ML estimates (not simulated directly):

ML-r2SCAN+rVV10 with HSE06 band edges run on Nb2Se(001) [C2/m] on top of magnesium oxide (100) [Fm-3m] (remark: this method failed a lab check) finished: n-SBH = 3.32 eV
ML-r2SCAN meta-GGA run on Np3Si2 (P4/mbm) finished: ħω_p = 2.16 eV
ML-r2SCAN+rVV10 run on Si0.49B0.4W0.11O1.91 glass (remark: a learned potential made the glass) finished: ΔEf = -2.70 eV per atom
an ML model of a learned potential run on amorphous Ge36Ga13Si7Se44 finished: ρ_mass = 4.55 g/cm^3
ML-r2SCAN meta-GGA run on RuV2Si2 (P4/mbm, #127) finished: K0 = 201 GPa
ML-r2SCAN meta-GGA run on Sr2EuPt2 (Cc) finished: ħω_p = 1.69 eV
ML-r2SCAN meta-GGA run on Nb10BaK4O15F5 (P4/mmm, #123) finished: ΔEf = -2.76 eV per atom
ML-r2SCAN meta-GGA run on Bi12TiO20 (I23), (100) surface, from the bulk band edges finished: ionisation energy = 5.44 eV
ML-DFT (PBEsol) run on Th2YGe2 (I4/mmm, #139), (101) surface plane finished: electron work function = 3.19 eV
ML-r2SCAN+rVV10 run on CaMgP2Se6 in bilayer form (remark: this method failed a lab check) finished: reversible work of separation per unit interface area = 0.222 J m⁻²
ML-HSEsol run on AgGaTc2GeSi (P4mm, #99) finished: estimated VBM–CBM gap = 0.13 eV
ML-r2SCAN+rVV10 run on silicon zirconium aluminum boron oxynitride glass (Zr/(Si+Zr+Al+B) = 0.31, Al/(Si+Zr+Al+B) = 0.23, B/(Si+Zr+Al+B) = 0.06, N/(N+O) = 0.24) (remark: a learned potential made the glass) finished: ΔEf = -2.69 eV per atom